{"compound": "ScFeIn6", "space_group": "No. 225", "system": "(211) surface plane", "method": "ML-RPBE", "energy of hydrogen adsorption with the revised Perdew–Burke–Ernzerhof (RPBE) functional [eV]": -0.10}